La2GaSbO7 [Imma], at 300 K | ML-r2SCAN meta-GGA | isotopically pure lattice thermal conductivity 3.4 W/(m K)
Mg3CdSe4 [P-43m], 300 K | ML-r2SCAN+rVV10 | isotopically pure lattice thermal conductivity 9.4 W/(m K)
BaLiMgSb9 [R3] | ML-r2SCAN+rVV10 | mean lattice thermal conductivity with one isotope of each element at 300 K by the Boltzmann equation in r2SCAN 0.51 W/(m K)
BaZn2WN4 [P-1], at 300 K | ML-r2SCAN meta-GGA | isotopically pure lattice thermal conductivity 3.7 W/(m K)
Cs2Te3 [R-3m] | ML-r2SCAN+rVV10 | mean lattice thermal conductivity with one isotope of each element at 300 K by the Boltzmann equation in r2SCAN 0.45 W/(m K)
ZnGa2SiP4 [I-42m], temperature: 300 | ML-r2SCAN meta-GGA | mean lattice thermal conductivity with one isotope of each element at 300 K by the Boltzmann equation in r2SCAN 44 W/(m K)
Pd3As2S8 [Pnnm], 300 K | ML-r2SCAN+rVV10 | isotopically pure lattice thermal conductivity 4.1 W/(m K)
Ti2PoO6 [P-1] | ML-r2SCAN meta-GGA | mean lattice thermal conductivity with one isotope of each element at 300 K by the Boltzmann equation in r2SCAN 2.95 W/(m K)